crystal & method & remark & predicted Tauc gap [eV] \\
\hline
non-crystalline germanium titanium tantalum oxide (Ge$_{0.54}$Ti$_{0.42}$Ta$_{0.04}$O$_{2.02}$) & ML-r2SCAN with HSE06's shift & a learned potential made the glass; this method failed a lab check & 4.5 \\
non-crystalline magnesium boron silicon oxide (Mg$_{0.46}$B$_{0.38}$Si$_{0.16}$O$_{1.35}$) & ML-r2SCAN with HSE06's shift & a learned potential made the glass; this method failed a lab check & 6.3 \\